SrIn₂GeO₆ (space group Iba2, orthorhombic), vacancy-mediated O self-diffusion, ion charge: -2, path: the easiest | ML-r2SCAN on a learned potential's paths | diffusion barrier 0.68 eV
Sr₂ZnSiS₅ (space group P4/nmm, tetragonal), vacancy-mediated Sr self-diffusion, ion charge: 1, path: the easiest | ML-r2SCAN on a learned potential's paths | diffusion barrier 1.01 eV